# Surrogate-model predictions for possibly hypothetical materials (not calculations)

Q: What does ML-DFT (r2SCAN) give for Zn4Si9Ge2C9 (P-1)?
A: The m_h* (∥ c) is 0.9 m_0.

Q: What does ML-r²SCAN+rVV10 give for CdCa2Br6 (P-31m)?
A: The m_h* (∥ c) is 0.8 m_0.

Q: What does ML-DFT (r2SCAN) give for Mg2Lu3Na3Si5O18 (P-1)?
A: The m_h* (∥ c) is 7 m_0.

Task: estimate the ML-DFT (r2SCAN) result for HoSF (Pnma).
Answer: m_h* (∥ c) 2.5 m_0

Q: What does ML-r²SCAN+rVV10 give for GaTlAlHfLiCl11 (P1)?
A: The m_h* (∥ c) is 12 m_0.

Task: estimate the ML-DFT (r2SCAN) result for Au8Rb7Cs (R-3m).
Answer: m_h* (∥ c) 0.26 m_0

Task: estimate the ML-r²SCAN+rVV10 result for Sc2S2BrCl (Pmm2).
Answer: m_h* (∥ c) 7 m_0

Q: What does ML-r²SCAN+rVV10 give for Ra(AsF6)2 (P1)?
A: The m_h* (∥ c) is 24 m_0.

Task: estimate the ML-DFT (r2SCAN) result for Zn4CdSe5 (R3m).
Answer: m_h* (∥ c) 3 m_0

Q: What does ML-DFT (r2SCAN) give for PSi2 (Fddd)?
A: The m_h* (∥ c) is 0.6 m_0.

Task: estimate the ML-r²SCAN+U result for MnBiAs2O8 (P-3m1).
Answer: m_h* (∥ c) 4 m_0

Q: What does ML-DFT (r2SCAN) give for KYSe2O8 (P-3m1)?
A: The m_h* (∥ c) is 9 m_0.

Task: estimate the ML-r²SCAN+U+rVV10 result for MnGdNaCs3AsCl12 (P-1).
Answer: m_h* (∥ c) 8 m_0

Task: estimate the ML-r²SCAN+rVV10 result for Sr5As2O2 (Fmmm).
Answer: m_h* (∥ c) 1.1 m_0

Task: estimate the ML-r²SCAN+U result for NiZnK2F6 (P2).
Answer: m_h* (∥ c) 5 m_0

Task: estimate the ML-r²SCAN+rVV10 result for Rh2Bi2NaRbF14 (Pnma).
Answer: m_h* (∥ c) 24 m_0

Q: What does ML-DFT (r2SCAN) give for Se2O11Ta2 (Cmcm)?
A: The m_h* (∥ c) is 6 m_0.

Task: estimate the ML-r²SCAN+U result for V3NiO9 (Pbcm).
Answer: m_h* (∥ c) 4 m_0

Task: estimate the ML-r²SCAN+U result for NbMnSr2O6 (P2).
Answer: m_h* (∥ c) 0.8 m_0

Q: What does ML-DFT (r2SCAN) give for Cu3InTl2Hf3Se9 (Pm)?
A: The m_h* (∥ c) is 1.6 m_0.

Q: What does ML-r²SCAN+U give for MnCa4S6 (R-3c)?
A: The m_h* (∥ c) is 1.6 m_0.

Task: estimate the ML-DFT (r2SCAN) result for TbScO3 (Pnma).
Answer: m_h* (∥ c) 2.9 m_0

Task: estimate the ML-DFT (r2SCAN) result for IrRb2F6 (P42/mnm).
Answer: m_h* (∥ c) 21 m_0

Q: What does ML-r²SCAN+rVV10 give for Ga3Mg8Se8S3 (P-1)?
A: The m_h* (∥ c) is 1.7 m_0.

Task: estimate the ML-r²SCAN+rVV10 result for K3SbSe4 (Pnma).
Answer: m_h* (∥ c) 4 m_0

Task: estimate the ML-r²SCAN+rVV10 result for Mg4CaBaCl12 (P-31m).
Answer: m_h* (∥ c) 4 m_0

Task: estimate the ML-DFT (r2SCAN) result for MgAgTlS3 (Cmcm).
Answer: m_h* (∥ c) 1.4 m_0

Q: What does ML-DFT (r2SCAN) give for ScAgS2 (R-3m)?
A: The m_h* (∥ c) is 0.5 m_0.

Task: estimate the ML-r²SCAN+rVV10 result for K2Cs4Ge3Br12 (Fdd2).
Answer: m_h* (∥ c) 1.1 m_0

Q: What does ML-DFT (r2SCAN) give for Ga2CaS4 (Fddd)?
A: The m_h* (∥ c) is 1.3 m_0.

Task: estimate the ML-DFT (r2SCAN) result for Zn2Sr2Sb2O (P63/mmc).
Answer: m_h* (∥ c) 1.7 m_0

Q: What does ML-r²SCAN+U give for Ba2HfVO6 (I4/mmm)?
A: The m_h* (∥ c) is 4 m_0.